Machine-learning estimates, not calculations

crystal; space group; system; method; remark; result
α-quartz SiO2; -; first-neighbour pair formed by Ga on the O sublattice and the H_i defect; surrogate HSE06; -; stabilization energy of the pair in Ga_O(0) + H_i(+1) → Ga_O–H_i(+1) 1.49 eV
HfSiO4; I41/amd; Sc on Hf's site next to Sn on Hf's site; surrogate HSE06; -; fixed-charge binding energy for Sc_Hf(0) + Sn_Hf(0) → Sc_Hf–Sn_Hf(0) 0.04 eV
theta-Al2O3; -; complex of a nickel atom occupying an aluminum site and zinc in place of one aluminum atom; ML-HSE06; shallow levels aren't counted; distance of the -2/-3 level below the conduction band 0.15 eV
wurtzite BeO; -; As on the O sublattice directly beside a vacancy on the Be sublattice; surrogate HSE06; -; pair binding energy at total charge +2 6.25 eV
bulk 2H-MoS2; -; Ta replacing a Mo atom beside substitutional Sc on the Mo sublattice; ML-estimated HSE06; -; binding energy in the neutral charge state -0.11 eV
CuAu-I ordered InGaAs2; P-4m2; Y on Ga's site next to a vacancy of Ga, an ordered alloy; ML-HSE06; shallow levels aren't counted; transition level below conduction band (-2/-3) 0.02 eV
germanium; -; substitutional Zn on the Ge site and interstitial O side by side; ML-predicted HSE06; -; binding energy (positive if they attract) (between neutral defects) 0.21 eV
monoclinic HfO2; P21/c; C_Hf-In_Hf complex; estimated HSE06; -; association energy for C_Hf(-2) + In_Hf(-1) → C_Hf–In_Hf(-3) -0.03 eV
bixbyite In2O3; -; nearest-neighbor pair of a V_In vacancy and Y substituting for In; ML-HSE06; -; neutral-state association energy 0.33 eV
β-Ga2O3; -; Ge occupying one Ga site next to a single Ag atom replacing Ga; ML-HSE06; shallow levels aren't counted; 0/-1 charge-state transition energy above the VBM 1.58 eV
zinc-blende InP; F-43m; Li at an interstitial site directly beside substitutional Cu on the In site; ML-estimated HSE06; -; binding energy (positive if they attract) (Cu_In(-2) + Li_i(+1) → Cu_In–Li_i(-1)) 0.93 eV
rhombohedral LaAlO3; -; Be on Al's site next to Zn on La's site; ML-estimated HSE06; -; complex binding energy for total charge -1 0.37 eV
diamond cubic Si; Fd-3m; Al_Si substitution next to substitutional Au on the Si sublattice; ML-estimated HSE06; shallow levels aren't counted; thermodynamic -1/-2 level above the valence band 1.09 eV
SnO2; -; interstitial Fe atoms in charge state +4, rutile; estimated r2SCAN; -; hopping barrier for long-range diffusion 1.42 eV
zinc-blende SiGe; -; P on Ge's site next to interstitial Li, an ordered alloy; ML-HSE06; -; binding energy (attraction positive) for P_Ge(+1) + Li_i(+1) + 2 e⁻ → P_Ge–Li_i(0) 0.18 eV
CaF2; Fm-3m; Ta(i)(+3), fluorite-type; surrogate r2SCAN; -; migration barrier 2.36 eV